Task: estimate the ML-r2SCAN+rVV10 and r2SCAN result for Ag₂ZnTiSe₂S₂ (C2, #5).
Answer: unsigned hydrostatic piezo coefficient d_h 0.61 pC/N

Q: What does ML-DFT (r2SCAN) give for ZnCu3Ge2 (Immm)?
A: The reflectivity for light of wavelength 633 nm is 73.5 %.

Task: estimate the ML-DFT (r2SCAN) result for Co2Sn (P4/nmm).
Answer: C11 179 GPa

Q: What does ML-DFT (r2SCAN) give for Ca₆AlSn (P4/mmm, #123)?
A: The longitudinal sound velocity is 4.86 km s⁻¹.

Q: What does ML-DFT (r2SCAN) give for CuZn₂InS₄ (Pmn2₁, #31) (300 K)?
A: The phononic thermal diffusivity is 6.5 mm²/s.

Task: estimate the ML-r2SCAN+rVV10 result for MgHgIBr3 (P63mc).
Answer: density of states effective mass of holes 3.84 mₑ

Task: estimate the ML-DFT (r2SCAN) result for Sc2NiAl2 (C2/m).
Answer: imaginary part of the dielectric constant due to interband transitions at 1 eV 37.2

Q: What does ML-r2SCAN+U give for PbMoF₅ (C2/c, #15)?
A: The spin-orbit-corrected formation energy per atom is -2.63 eV per atom.